Predictions of a model fitted to DFT for materials that may not exist (not first-principles results):

formula, space group, system, functional, remark, result
two-layer PdTeSe slab, -, -, ML-r2SCAN+rVV10, this method failed a lab check, interfacial work of separation 0.597 J/m2
"amorphous HfO2 with a crystalline V3Mo overlayer, interfacial oxygen 2 nm⁻²", -, -, ML-r2SCAN, a learned potential made the glass; this method failed a lab check, "Φ_m,eff 3.83 eV"
film of Li3Sb (111) on cubic TaN (100), -, -, ML-r2SCAN+rVV10, this method failed a lab check, separation work 1.05 J/m2
Ho9Al5In10 intermetallic, "Cmcm, no. 63", -, ML-r2SCAN, -, ΔE_f -0.56 eV atom⁻¹
HfO2-B2O3-SiO2 glass (molar ratio 74:10.5:15.5), -, -, ML-r2SCAN+rVV10, a learned potential made the glass, formation energy relative to the pure elements -3.40 eV atom⁻¹
Pna21 MgSiN2(100) on Fm-3m SnF3(100), -, -, ML-r2SCAN+rVV10 with HSE06 band edges, -, valence band lineup (film measured from the substrate) 0.73 eV
MgInGaSe4 (magnesium indium gallium selenide), "R3, no. 146", "gallium–indium anti-site defect pair, charge: 0", ML-r2SCAN+rVV10, -, defect formation energy E_form of a closely spaced antisite pair 0.03 eV
Cs2V6Mo4O19 (cesium vanadium molybdenum oxide), "I4_1/acd, no. 142", -, ML-HSE06, -, electronic dielectric constant 5.18
Hf2BrN2F, P4/nbm, -, "ML-r2SCAN, quasi-harmonic to first order", -, r²SCAN orientation-averaged coefficient of linear thermal expansion at 300 K 11.4 ppm/°C
Rb2TiSi3O9, "P6_3/m, no. 176", -, ML-HSE06, -, predicted band-gap energy 5.09 eV
Ni3PtGe4, P21/m, (103) surface, ML-r2SCAN, -, H adsorption energy (r2SCAN) -0.27 eV
NbPtTi, Pnma, (210) surface, ML-r2SCAN, -, O adsorption energy (r2SCAN) -2.87 eV